Estimates, from a fitted model

ML-estimated highest phonon frequency [cm⁻¹]:
ScAsN₂: 770
Sr₂MnTeO₆: 730
Li2WCl4: 420
NiSe₀.₂S₁.₈: 460
NaPtC2 (P4/mmm): 2100
LiBi₂Se₃Cl: 270
Rb₂NaYCl₆: 290
Mg₀.₃₉Co₂.₆₁O₄: 690
TiCrSO7: 1200
Cs₀.₄Li₀.₆Cl: 270
RbAgS5 (Ibam): 460
NaGd(SeO₄)₂: 900
K₂Tb₂Ti₃O₁₀ (No. 139): 840
V₂CuSe₆: 320
MgSm₂IrS₆: 380
SrMg₂As₂ (No. 139): 270
TiFeBi₀.₄₆Nd₀.₅₄PbO₆: 730
ErAsO₄: 900
LiAlW₂O₈ (No. 2): 970
Li₉S₃N₀.₉₈Sb₀.₀₂: 580
Rb2MnCu2Br13: 280
ScB₂N₂: 1400
BaCr2Se4: 280
Yb₀.₉La₀.₁B₆: 1300
Al₄Bi₂Se₉: 410
NbC2S2N3: 2400
Ca2Ru0.8Mo0.2O4: 750
Sr7H12Br2: 1200
As₁.₈In₀.₂S₃: 410
NbNi₂Mo₂PO₁₃: 1100
CdGeS₃ (No. 12): 420
GdFe3(BiO3)4: 660